Machine-learning estimates, not calculations

Within surrogate r²SCAN+rVV10, SrZn₂As₂(0001) with a TiSi₂(010) (Cmcm) overlayer (remark: this method failed a lab check: work of separation) is found to have a work of separation W_sep of 2.1 J/m².
Pm-3m PdCu3(110) on Fm-3m TiC(100) was studied in surrogate r²SCAN+rVV10, where its work of separation W_sep equals 2.5 J/m².
Ti₃AlN(100) with a NbGe₂(101̄0) overlayer was studied in surrogate r²SCAN+rVV10, where its work of separation W_sep equals 3.1 J/m².
Fd-3m YPt2(111) on P-6m2 MoP(0001) was studied in surrogate r²SCAN+rVV10, where its work of separation W_sep equals 4.2 J/m².
Within surrogate r²SCAN+rVV10, CrB(111) with a VNi₃(101) overlayer is found to have a work of separation W_sep of 5 J/m².
Within surrogate r²SCAN+rVV10, ThTe(110) with a PaIr₃(100) overlayer is found to have a work of separation W_sep of 3.8 J/m².
ZnP₂(001) with a HfGeO₄(001) overlayer was studied in surrogate r²SCAN+rVV10, where its work of separation W_sep equals 1.1 J/m².
Ag₂BaSnS₄(100) with a CaZn₂P₂(0001) overlayer was studied in surrogate r²SCAN+rVV10, where its work of separation W_sep equals 0.5 J/m².
NdSe₂(100) with a CoGa₃(001) overlayer was studied in surrogate r²SCAN+rVV10 (remark: this method failed a lab check: work of separation), where its work of separation W_sep equals 1.3 J/m².
CaF₂(111) with a Nb₃Sn(111) overlayer was studied in surrogate r²SCAN+rVV10 (remark: this method failed a lab check: work of separation), where its work of separation W_sep equals 0.9 J/m².
Bi₂Te₂Se(0001) with a NbTe₂(201̄) overlayer was studied in surrogate r²SCAN+rVV10 (remark: this method failed a lab check: work of separation), where its work of separation W_sep equals 0.3 J/m².
Ta₄N₅(001) with a Ta(110) overlayer was studied in surrogate r²SCAN+rVV10, where its work of separation W_sep equals 3.4 J/m².
Within surrogate r²SCAN+rVV10, Cr₃C(001) with a Ho(101̄1) overlayer is found to have a work of separation W_sep of 3.8 J/m².
Within surrogate r²SCAN+rVV10, AlAs(110) with a CaHBr(001) overlayer is found to have a work of separation W_sep of 0.2 J/m².
Nb₂C(100) with a Hf₃Ge₂(100) overlayer was studied in surrogate r²SCAN+rVV10, where its work of separation W_sep equals 3.7 J/m².
Within surrogate r²SCAN+rVV10, P-3m1 La2O2S(0001) on Fm-3m SrF2(111) is found to have a work of separation W_sep of 1.3 J/m².
Within surrogate r²SCAN+rVV10, LiAlGe(110) with a HfC(100) overlayer (remark: this method failed a lab check: work of separation) is found to have a work of separation W_sep of 1.4 J/m².
SrHfO₃(001) with a LaSn₃(110) overlayer was studied in surrogate r²SCAN+rVV10 (remark: this method failed a lab check: work of separation), where its work of separation W_sep equals 1 J/m².
Cmcm NiB(010) on P63/mmc Re(10-11) was studied in surrogate r²SCAN+rVV10, where its work of separation W_sep equals 4.6 J/m².
LaOCl(001) with a PtF₄(100) overlayer was studied in surrogate r²SCAN+rVV10, where its work of separation W_sep equals 1 J/m².
Within surrogate r²SCAN+rVV10, cubic CdSe(100) with a ScGe(010) overlayer (remark: this method failed a lab check: work of separation) is found to have a work of separation W_sep of 1.1 J/m².
Within surrogate r²SCAN+rVV10, Rh₂P(110) with an In(001) overlayer is found to have a work of separation W_sep of 2.6 J/m².
Fd-3m TiW(100) [bcc (100)] on Fddd TiGe2(010) was studied in surrogate r²SCAN+rVV10, where its work of separation W_sep equals 3.4 J/m².
HfC(100) with a δ-NbN(100) overlayer was studied in surrogate r²SCAN+rVV10, where its work of separation W_sep equals 1.6 J/m².